# Estimates from a network trained on simulations for materials that may not exist

Crystal & Symmetry & Functional & Remark & Result \\
\hline
Fm-3m ThGe(100) on P42/nmc HfO2(001) & - & ML-r2SCAN+rVV10 with HSE06 band edges & this method failed a lab check & Φ$_{Bn}$ 1.54 eV \\
bilayer NbMoSe4 & - & ML-r2SCAN+rVV10 & this method failed a lab check & work of separation W$_{sep}$ 0.373 J m-2 \\
Zn(0001) bonded to cubic perovskite-structured KTaO$_3$(110) & - & ML-r2SCAN+rVV10 & this method failed a lab check & W$_{sep}$ 0.53 J m-2 \\
Sc$_4$Ag$_4$PtRh & No. 166 & ML-r2SCAN meta-GGA & - & predicted electronic band gap 0.00 eV \\